{"formula": "K4U3PuO12", "sg": "C2/m", "xc": "ML-r2SCAN", "mean linear CTE at 300 K [ppm/K]": 9.3}
{"formula": "amorphous phosphorus aluminum oxide (Al/(P+Al) = 0.33)", "xc": "ML-r2SCAN", "remark": "a learned potential made the glass", "low-frequency dielectric constant": 4.57}
{"formula": "Mo(110)/MgCO3(10−14) interface", "xc": "ML-r2SCAN+rVV10", "remark": "this method failed a lab check", "interfacial work of separation [J/m^2]": 0.75}
{"formula": "KSc3Se4", "sg": "R-3m", "xc": "ML-r2SCAN", "predicted bandgap [eV]": 0.00}
{"formula": "RbPtTeO6", "sg": "P312", "xc": "ML-PBEsol", "incompressibility [GPa]": 55}
{"formula": "BaCuTeCl(101) surface", "sg": "P4/nmm", "case": "from the bulk band edges", "xc": "ML-r2SCAN", "VBM depth below vacuum [eV]": 4.24}
{"formula": "MnO(WO3)·H2O", "sg": "P-1", "xc": "ML-r2SCAN+U+rVV10 and HSE06", "high-frequency dielectric constant ε_∞": 3.57}
{"formula": "SnGeTe", "sg": "P4/nmm", "case": "one germanium and one tellurium atom with their lattice sites swapped, charge: 0", "xc": "ML-r2SCAN", "site-exchange energy for two neighboring atoms [eV]": 1.03}